At the ML-r2SCAN level, orthorhombic ScNiSi (Pnma, No. 62) shows a first moment of the normalized phonon density of states of 231 1/cm.
At the ML-r2SCAN level, MgFeIrO6 (P-31c) shows a first moment of the normalized phonon density of states of 376 1/cm.